Properties predicted by machine learning for materials that may not exist (not simulated directly).

ML-r²SCAN+rVV10 gives MgCd2BeTe4 in P-4m2 a cohesive energy of 2.87 eV/atom. ML-DFT-r2SCAN predicts that Sr3Cr2F9 in No. 164 has a cohesive energy of 4.97 eV/atom. ML-DFT-r2SCAN gives AgGaO2 in No. 160 a cohesive energy of 4.17 eV/atom. ML-DFT-r2SCAN gives Mn3GaFePd2Au2 in P2/m a cohesive energy of 3.92 eV/atom. ML-DFT-r2SCAN gives CeThZr6C8 in No. 129 a cohesive energy of 7.36 eV/atom. ML-r²SCAN+rVV10 gives InGaPoSe4S in No. 15 a cohesive energy of 3.23 eV/atom. ML-DFT-r2SCAN gives Mg3AlIn3CO7 in No. 12 a cohesive energy of 4.96 eV/atom. ML-DFT-r2SCAN gives Fe3Co15Cu2Mo10 in No. 123 a cohesive energy of 4.90 eV/atom.